Calculated results with some random noise added

beta-Si3N4 (space group P63/m), O_i-O_i complex by approximate HSE06 (remark: O_i–O_i can rearrange into a lower defect) => charge-neutral pair binding energy 1.12 eV
c-Si, Bi on Si's site next to P on Si's site by approximate HSE06 => binding energy of the complex formed via Bi_Si(0) + P_Si(+1) → Bi_Si–P_Si(+1) -0.12 eV
α-Al2O3, C on Al's site next to Ca on Al's site by approximate HSE06 => binding energy (positive if they attract) (C_Al(+1) + Ca_Al(0) → C_Al–Ca_Al(+1)) 0.9 eV
monoclinic ZrO2, nearest-neighbor pair of a F atom at an interstitial site and Ti at a Zr site by approximate HSE06 (remark: Ti_Zr–F_i can rearrange into a lower defect; F_i can rearrange into a lower defect) => complex binding energy for total charge -2 0.18 eV
monoclinic HfO2 (space group P21/c), Lu_Hf-Nb_Hf complex by approximate HSE06 => binding energy of the -1 complex 0.22 eV
zinc-blende SiC, complex of substitutional nitrogen on the carbon sublattice and nitrogen substituting for carbon by approximate HSE06 => complex binding energy, N_C(+1) + N_C(+1) → N_C–N_C(+2) -0.56 eV
wurtzite AlN (space group P63mc), complex of O in place of one N atom and Zn replacing an Al atom by approximate HSE06 => binding energy with the Fermi level at the valence band's top 0.11 eV
beta-Ga2O3 (space group C2/m), nearest-neighbour configuration of an extra O atom between lattice sites and a single F atom replacing O by approximate HSE06 (remark: F_O–O_i(-1) has rearranged away from the named sites) => energy gain upon F_O(+1) + O_i(-2) → F_O–O_i(-1) 3.04 eV
wurtzite GaN (space group P63mc), Al at a site normally held by Ga paired with S at a site normally held by N at nearest-neighbour distance by approximate HSE06 => Fermi-level-dependent binding energy at the conduction band's bottom -0.23 eV
wurtzite ZnO (space group P63mc), Na_Zn-Zn_i complex by approximate HSE06 (remark: Na_Zn–Zn_i(+1) has rearranged away from the named sites; a level of Na_Zn may be missing) => neutral complex dissociation energy 4.53 eV
α-quartz SiO2, Ga replacing a Si atom next to interstitial Na by approximate HSE06 (remark: the host may rearrange around Ga_Si–Na_i(-2); Ga_Si–Na_i(-2) may not be converged; some electrons of Ga_Si–Na_i(-2) may be the host's own; the host may rearrange around Na_i(-1)) => binding energy when E_F lies at the conduction band's bottom 0.62 eV
HfZrO4 (space group Pc), gallium substituting for hafnium paired with a Sc_Hf substitution, an ordered alloy by approximate HSE06 (remark: the host may rearrange around Ga_Hf–Sc_Hf(0)) => complex binding energy for total charge 0 1 eV